Estimated by a model fitted to DFT

ML-r²SCAN+rVV10 gives the tetragonal CoSn2(101)/tetragonal VNi3(101) interface a work of separation of 3.69 J/m².
ML-r²SCAN+rVV10 gives Fm-3m Ag(100) on R-3m RbTbSe2(11-20) (remark: this method failed a lab check: work of separation) a work of separation of 0.85 J/m².
ML-r²SCAN+rVV10 gives the tetragonal CoPt(001)/trigonal PbSb2O6(11-20) interface (remark: this method failed a lab check: work of separation) a work of separation of 2.47 J/m².
ML-r²SCAN+rVV10 predicts that the orthorhombic SiS2(010)/cubic ZnSe(110) interface has a work of separation of 0.2 J/m².
ML-r²SCAN+rVV10 gives the orthorhombic IrSi(011)/cubic SrO(100) interface (remark: this method failed a lab check: work of separation) a work of separation of 1.76 J/m².
ML-r²SCAN+rVV10 gives the tetragonal FePt(001)/cubic TbNiSb(100) interface (remark: this method failed a lab check: work of separation) a work of separation of 3.28 J/m².
ML-r²SCAN+rVV10 gives the hexagonal TiSe(10-10)/hexagonal Co(0001) interface a work of separation of 2.62 J/m².
ML-r²SCAN+rVV10 predicts that Pmmn Cu3Al(001) on I41/amd YVO4(110) (remark: this method failed a lab check: work of separation) has a work of separation of 0.8 J/m².
ML-r²SCAN+rVV10 predicts that I4/mmm MoSi2(001) on Fm-3m Cs2TeCl6(100) (remark: this method failed a lab check: work of separation) has a work of separation of 0.37 J/m².
ML-r²SCAN+rVV10 gives the orthorhombic ZnSb(100)/cubic Rb3AuO(110) interface a work of separation of 0.62 J/m².
ML-r²SCAN+rVV10 predicts that Cmcm SrSn(001) on Pm-3m LaB6(111) has a work of separation of 0.98 J/m².
ML-r²SCAN+rVV10 gives the cubic ZnSe(110)/rhombohedral RbDyS2(0001) interface a work of separation of 0.18 J/m².
ML-r²SCAN+rVV10 predicts that the cubic PtAl(100)/cubic BeS(100) interface (remark: this method failed a lab check: work of separation) has a work of separation of 1.75 J/m².
ML-r²SCAN+rVV10 gives the rhombohedral Zr3O(10-11)/hexagonal CdSe(11-20) interface (remark: this method failed a lab check: work of separation) a work of separation of 1.98 J/m².
ML-r²SCAN+rVV10 predicts that the tetragonal HfH2(112)/cubic MgAg(100) interface has a work of separation of 1.97 J/m².
ML-r²SCAN+rVV10 gives the orthorhombic NdRhO3(001)/trigonal Si3N4(10-10) interface a work of separation of 3.97 J/m².
ML-r²SCAN+rVV10 predicts that C2/m NbAs2(20-1) on P6/mmm YGa2(10-11) has a work of separation of 2.24 J/m².
ML-r²SCAN+rVV10 gives the orthorhombic YGe3(001)/W(110) (Im-3m) interface a work of separation of 3.45 J/m².
ML-r²SCAN+rVV10 predicts that the TiSi2(010) (Fddd)/orthorhombic CaBr2(100) interface (remark: this method failed a lab check: work of separation) has a work of separation of 0.6 J/m².
ML-r²SCAN+rVV10 gives the cubic LuPd(110)/orthorhombic Nb2B3(111) interface a work of separation of 3.31 J/m².
ML-r²SCAN+rVV10 gives Os(0001) on Mg-ended KMgF3(001) (cubic perovskite structure) (remark: this method failed a lab check: a work of adhesion's change between two substrates) a work of separation of 0.59 J/m².
ML-r²SCAN+rVV10 gives the cubic TmAu(110)/orthorhombic Co2Si(001) interface a work of separation of 3.52 J/m².
ML-r²SCAN+rVV10 gives the tetragonal CsAuCl3(001)/cubic PbTe(100) interface a work of separation of 0.17 J/m².
ML-r²SCAN+rVV10 gives the orthorhombic Ag3Sn(100)/orthorhombic BiTi8O7(010) interface a work of separation of 1.46 J/m².
ML-r²SCAN+rVV10 predicts that Fm-3m NaI(110) on Fm-3m Rb2Se(110) has a work of separation of 0.37 J/m².
ML-r²SCAN+rVV10 predicts that the tetragonal MnPt(001)/hexagonal Ni3N(0001) interface has a work of separation of 4.31 J/m².
ML-r²SCAN+rVV10 predicts that the hexagonal Lu(10-10)/cubic FeRh(100) interface has a work of separation of 4.01 J/m².
ML-r²SCAN+rVV10 gives the hexagonal Pt2Ge(10-11)/tetragonal WB(001) interface a work of separation of 3.11 J/m².
ML-r²SCAN+rVV10 predicts that Pbcm CaNb2O4(100) on I4/m Ba2CaWO6(110) has a work of separation of 1.49 J/m².
ML-r²SCAN+rVV10 predicts that a Sc(0001)/Ti-ended Ti2AlC(0001) (211 MAX structure) stack (remark: this method has passed no lab check, and failed one on pairs that react) has a work of separation of 3.27 J/m².
ML-r²SCAN+rVV10 gives Zr(0001) on MoO2(100) (tugarinovite structure) (remark: this method has passed no lab check, and failed one on pairs that react) a work of separation of 3.74 J/m².
ML-r²SCAN+rVV10 gives the cubic ZrRu(110)/cubic V3Si(110) interface a work of separation of 4.59 J/m².